Estimates for ideal, clean interfaces

{"formula": "I4/mmm In(101) on P4/nmm PbBrF(001)", "xc": "ML-estimated r²SCAN+rVV10", "remark": "this method failed a lab check: work of separation", "work of separation (WoS) [J/m2]": 0.25}
{"formula": "Fd-3m Bi2Sn2O7(110) on Pm-3m K3AuO(110)", "xc": "ML-estimated r²SCAN+rVV10", "work of separation (WoS) [J/m2]": 0.93}